- monoclinic Mn$_{2}$Ag$_{3}$AsW$_{2}$S$_{11}$ [Cc]: ML-r2SCAN+rVV10 shifted to the HSE06 gap real part of the complex refractive index at 589 nm 3.23
- triclinic Rb$_{2}$BeSiO$_{4}$ [P$\bar{1}$]: ML-r2SCAN shifted to the HSE06 gap real part of the complex refractive index at 589 nm 1.62
- trigonal CaZnNiF$_{6}$ [P$\bar{3}$1c]: ML-r2SCAN+U shifted to the HSE06 gap real part of the complex refractive index at 589 nm 1.48
- triclinic ScNpO$_{4}$(OH)$_{2}$ [P$\bar{1}$]: ML-r2SCAN shifted to the HSE06 gap real part of the complex refractive index at 589 nm 2.11
- orthorhombic CsPdNpS$_{3}$ [Cmcm]: ML-r2SCAN+rVV10 shifted to the HSE06 gap real part of the complex refractive index at 589 nm 2.76
- monoclinic molybdic oxide (MoO$_{3}$) [Pm]: ML-r2SCAN shifted to the HSE06 gap real part of the complex refractive index at 589 nm 2.42
- triclinic Al$_{4}$Po$_{3}$Te$_{3}$ [P$\bar{1}$]: ML-r2SCAN+rVV10 shifted to the HSE06 gap real part of the complex refractive index at 589 nm 3.26
- trigonal Sr$_{3}$As$_{6}$O$_{6}$N$_{8}$ [P$\bar{3}$]: ML-r2SCAN shifted to the HSE06 gap real part of the complex refractive index at 589 nm 2.05
- KAuI4 [P21/c]: ML-r2SCAN+rVV10 shifted to the HSE06 gap real part of the complex refractive index at 589 nm 2.93
- monoclinic strontium orthophosphate (Sr$_{3}$(PO$_{4}$)$_{2}$) [P2$_{1}$/c]: ML-r2SCAN shifted to the HSE06 gap real part of the complex refractive index at 589 nm 1.65
- triclinic C$_{14}$H$_{6}$BiFN$_{2}$O$_{4}$ [P$\bar{1}$]: ML-r2SCAN+rVV10 shifted to the HSE06 gap real part of the complex refractive index at 589 nm 2.02
- Cs2KHg2OsCl18 [C2/m]: ML-r2SCAN+rVV10 shifted to the HSE06 gap real part of the complex refractive index at 589 nm 2.10